Predictions of a model fitted to DFT for known or invented materials

With ML-HSE06 on a learned potential's paths, we obtain for migration of the Ra vacancy in RaHfSi3O9 (space group P-6c2, #188) (ion charge: 2, path: the easiest) a migration barrier of 1.65 eV. Calculations on nickel monoaluminide (110) on top of cuprite-structured cuprous oxide (111) with ML-r2SCAN+rVV10 with HSE06 band edges yield an n-SBH of 0.92 eV.